{"compound": "ZrB3O5(OH)", "space_group": "Pna21", "system": "(120) surface, from the bulk band edges", "method": "ML-DFT-HSE06", "ionization energy [eV]": 8.41}